Surrogate-model predictions

formula, symmetry, system, theory, remark, result
"Hf0.5Zr0.5O2 in hafnia's polar orthorhombic form, with Hf and Zr in alternate (001) planes", -, nearest-neighbour pair of the Si_Hf substitutional defect and Sc occupying one Zr site, ML-HSE06, shallow levels aren't counted, transition level above valence band (+1/0) 0.76 eV
Si3N4, P63/m, "S in interstitial configuration [+1], β-phase", ML-estimated r2SCAN, -, migration barrier 0.67 eV
bromellite (BeO), -, complex of Be in place of one O atom and I on the O site, ML-HSE06, shallow levels aren't counted, position of the +5/+3 level above the VBM 1.38 eV
SiC, F-43m, "substitutional Bi on the Si sublattice diffusing with a Si vacancy with charge +1, 3C", ML-predicted r2SCAN, -, activation energy for migration 6.49 eV
GaSb, -, "+1 state of Ga-site Zr with an adjacent Ga vacancy, zinc-blende", ML-predicted HSE06, -, migration enthalpy 2.02 eV
"hafnon, HfSiO4", -, Sb_Hf-W_Si pair, ML-HSE06, -, defect-pair binding energy for Sb_Hf(-1) + W_Si(+1) → Sb_Hf–W_Si(0) 1.05 eV
w-AlN, -, H at an interstitial site immediately neighbouring substitutional Te on the N site, surrogate HSE06, shallow levels aren't counted, thermodynamic +2/0 level above the valence band 2.67 eV
alpha-quartz SiO2, P3221, nearest-neighbor pair of substitutional Y on the Si sublattice and substitutional B on the Si sublattice, estimated HSE06, -, reaction energy gain for B_Si(0) + Y_Si(0) → B_Si–Y_Si(0) 1.8 eV
zinc-blende ZnS, -, complex of substitutional In on the Zn sublattice and a Si_Zn substitution, estimated HSE06, shallow levels aren't counted, ε(+1/0) measured down from the conduction band edge 0.18 eV
β-Ga2O3, -, first-neighbour pair formed by interstitial N and Ge substituting for Ga, ML-HSE06, -, binding energy (positive if they attract) (Ge_Ga(+1) + N_i(0) → Ge_Ga–N_i(+1)) -0.02 eV
monoclinic HfO2, -, nearest-neighbor pair of a H_i interstitial and a Ni_Hf substitution, estimated HSE06, shallow levels aren't counted, transition level above valence band (-1/-3) 4.67 eV
Al2O3, -, "+3 state of diffusing Ta interstitials, θ-phase", ML-estimated r2SCAN, -, rate-limiting migration barrier 1.76 eV
zinc-blende BAs, -, Br on As's site next to a vacancy of B, surrogate HSE06, -, "complex binding energy, Br_As(+2) + v_B(-1) → Br_As–v_B(+1) 2.52 eV"
C, -, "As atom at an interstitial site in charge state +3, diamond-cubic", ML-r2SCAN, -, migration enthalpy 4.23 eV
zinc-blende ZnTe, -, Cl occupying one Te site directly beside Sn at a site normally held by Zn, ML-estimated HSE06, shallow levels aren't counted, +1/-1 level relative to the VBM 1.76 eV
zincite (ZnO), -, Se_O-F_i pair, ML-HSE06, shallow levels aren't counted, transition level below conduction band (+2/+1) 2.24 eV
anatase TiO2, -, Li atom occupying a Ti site next to a Li interstitial, ML-HSE06, -, binding energy of the neutral pair 2.97 eV
ceria (CeO2), -, C_O substitution next to a Li_i interstitial, ML-HSE06, -, energy gain upon C_O(+2) + Li_i(+1) → C_O–Li_i(+3) 0.07 eV
rhombohedral perovskite LaAlO3, -, nearest-neighbor pair of a K_i interstitial and iron on the aluminum site, surrogate HSE06, shallow levels aren't counted, +3/+2 thermodynamic level (from VBM) 0.28 eV
"SiGe, ordered as zinc blende (the real alloy is random)", -, interstitial Be next to interstitial N, ML-HSE06, -, association energy for Be_i(+1) + N_i(0) → Be_i–N_i(+1) 1.94 eV
argutite (germanium dioxide), -, pair made of an interstitial vanadium atom and a Be atom occupying a Ge lattice site, surrogate HSE06, -, "binding energy (neutral pair from neutral constituents, positive if bound) 7.01 eV"
ZrO2, P42/nmc, "Zn_Zr bound to a nearest-neighbour Zr vacancy, q = -6, tetragonal", ML-estimated r2SCAN, -, kinetic barrier to long-range diffusion 2.6 eV
wurtzite GaN, P63mc, substitutional S on the N site next to Mn at an interstitial site, ML-HSE06, -, charge-conserving binding energy for S_N(+1) + Mn_i(+2) → S_N–Mn_i(+3) -1.43 eV
zinc-blende GaAs, -, Ga_As substitutional defect next to the Ta_Ga substitutional defect, ML-predicted HSE06, -, binding energy of the complex formed via Ga_As(-1) + Ta_Ga(+2) → Ga_As–Ta_Ga(+1) 1.19 eV
Si-I, -, single Be interstitial paired with the S_Si substitutional defect at nearest-neighbour distance, surrogate HSE06, shallow levels aren't counted, ε(+1/0) − E_V 0.74 eV
In2O3, Ia-3, "migration of interstitial germanium, bixbyite, charge +4", estimated r2SCAN, -, diffusion barrier 1.5 eV
ZrSiO4, I41/amd, Na in place of one Si atom next to a Nb_Zr substitution, surrogate HSE06, shallow levels aren't counted, location of ε(-1/-2) above the valence band edge 2.16 eV
zinc-blende GaP, -, complex of tantalum substituting for gallium and a H_i interstitial, ML-HSE06, shallow levels aren't counted, thermodynamic charge transition level (+3/+1) from the valence band 0.2 eV
Y3Al5O12, -, "vacancy-mediated C_O (V_O partner) carrying total charge -2, garnet", surrogate HSE06, -, energy barrier for diffusion (excluding formation) 3.67 eV
BN, F-43m, interstitial H atom adjacent to a single Cl atom replacing N, estimated HSE06, -, binding energy evaluated at the valence band's top -1.16 eV
InGaZnO4, P2/m, "nearest-neighbor pair of W substituting for In and Sc in place of one Zn atom, an ordered alloy", ML-predicted HSE06, -, binding energy of the pair in charge state +4 -0.69 eV
CaF2, Fm-3m, "Pt migration by the interstitial mechanism, fluorite-type, charge +2", ML-estimated r2SCAN, -, activation energy for migration 2 eV